These calculated values have been blurred a little, so none is exact

The C_Al-N_O complex in α-Al2O3 was studied in approximate HSE06 (remark: C_Al–N_O(-4) has rearranged away from the named sites; C_Al–N_O(-4) may not be converged; C_Al–N_O(-6) can rearrange into a lower defect; C_Al–N_O(-6) has rearranged away from the named sites; some electrons of C_Al–N_O(-6) may be the host's own; C_Al–N_O(-6) may not be converged; the host may rearrange around C_Al–N_O(-6); the host may rearrange around C_Al–N_O(-4)), where its transition level above valence band (-4/-6) equals 7.75 eV.
La at a site normally held by Hf as a nearest neighbour of Zr at a site normally held by Hf in ferroelectric orthorhombic HfO2 was studied in approximate HSE06 (remark: the host may rearrange around La_Hf–Zr_Hf(+1); the host may rearrange around La_Hf–Zr_Hf(+2)), where its ε(+2/+1) − E_V equals 0.24 eV.